Machine-learning estimates, not calculations

Compound & Theory & Work of separation [J/m²] \\
\hline
SiC (110) [F4̄3m]/Ca₄As₂O (001) & ML-r²SCAN+rVV10 & 1.8 \\
Fm-3m Ag(100) on P63/mmc Tc(0001) & ML-r²SCAN+rVV10 & 3 \\